bilayer AlSe by ML-r²SCAN+rVV10 (remark: this method failed a lab check) => work of separation 0.22 J/m²
F6 Pd1 Sr1 (R$\bar{3}$) by ML-HSE => electronic permittivity 2.4
In2Ra3O7 (P21/m), (10-1) surface by ML-r²SCAN => ionization potential 3.6 eV
LaScO3 (Pnma), Zr on Sc's site, in the growth that favours it most by ML-r²SCAN with HSE06 band edges (remark: further charges may be stable) => formation energy with Fermi level in mid gap -1.5 eV
Ru$_7$B$_3$ (11$\bar{2}$0)/Li (110) by ML-r²SCAN+rVV10 (remark: this method failed a lab check) => work of separation 2.9 J/m²
amorphous hafnium-germanium-selenium (10 at.% Hf, 41 at.% Ge and 49 at.% Se) by ML-r²SCAN with HSE06's shift (remark: a learned potential made the glass; this method failed a lab check) => estimated Tauc gap 1.0 eV
As1 Co1 Cu3 Mn2 Sb2 (P6$_3$/mmc) by ML-r²SCAN => bulk modulus 100 GPa
Ag (P63/mmc), dilute Ba solute by ML-r²SCAN => heat of solution from its element 0.9 eV
junction between In$_{0.125}$Al$_{0.125}$Ga$_{0.75}$As$_{0.375}$P$_{0.625}$ and Si, strained to Ge (110) by ML-HSE06 + SOC (remark: this method failed a lab check) => electron barrier from the first layer into the second -0.6 eV
Be1 Na2 Se4 Si1(131) (P$\bar{1}$) by ML-r²SCAN => surface energy 0.2 J/m2
RhAsO4 (P-1), As and Rh on each other's sites, charge: 0 by ML-r²SCAN+U => energy to exchange two nearby atoms 2.4 eV
Cu1 V2(001) (I4/mmm) by an ML model of the study of adsorption in HSE06 (starting from r²SCAN's structures) => adsorption energy of S by HSE06 -3.5 eV
HfGeTe$_4$ (010) on a Si (111) substrate by ML-r²SCAN+rVV10 with HSE06 band edges => valence offset (film less substrate) 0.3 eV
LiGeNp2O8 (Cmmm) by ML-r²SCAN => hole mass 22 m_e
Ba4 Ca1 O15 Zr5 (P4/mmm) by ML-r²SCAN (remark: without LO-TO splitting) => highest zone-center phonon 794 cm-1
K2SrHfBi2S9 (Pnc2) by ML-r²SCAN+rVV10 => hole mass 1.3 m_e
film of Ag (111) on PtP$_2$ (110) by ML-r²SCAN+rVV10 with HSE06 band edges (remark: this method failed a lab check) => electron barrier 1.1 eV
Ba5 P6 Sn2(101) (Pbam), from the bulk band edges by ML-HSE => ionization potential 2.7 eV
amorphous indium-germanium-antimony (35 at.% In, 39 at.% Ge and 26 at.% Sb) by ML-r²SCAN+rVV10 (remark: a learned potential made the glass) => density 6.2 g/cm³
junction between InGaAs (In fraction 0.75) and In$_{0.5}$Al$_{0.5}$As$_{0.875}$Sb$_{0.125}$, strained to In$_{0.5}$Al$_{0.5}$As (001) by ML-HSE06 + SOC (remark: this method failed a lab check) => electron barrier from the first layer into the second 0.6 eV
Ge$_4$As$_2$Te$_7$ (0001) on a PbS (111) substrate, fit 2 by ML-r²SCAN+rVV10 with HSE06 band edges => valence offset (film less substrate) -0.2 eV
film of Cu (100) on AlAs (110), fit 3 by ML-r²SCAN+rVV10 with HSE06 band edges (remark: this method failed a lab check) => electron barrier 0.9 eV
KTaO3/NaNb0.5Sb0.5O3 on PrScO3(001) by an ML model of a dielectric-dependent hybrid + SOC (remark: this method failed a lab check) => hole barrier from the first layer into the second 0.2 eV
As1 O4 Sc1 (I$\bar{4}$) by ML-r²SCAN => electronic permittivity by r2SCAN 2.4